| Compound | Theory | Remark | Result |
|---|---|---|---|
| amorphous Mg40W39Zr11Zn10 oxide | ML-r2SCAN+rVV10 | a learned potential made the glass | density ρ 5.46 g/cm^3 |
| SrSnO3–LaGaO3 heterointerface, (001) orientation, at the in-plane lattice constant of KNbO3 | an ML model of a dielectric-dependent hybrid+SOC | this method failed a lab check | hole barrier from SrSnO3 into LaGaO3 -0.68 eV |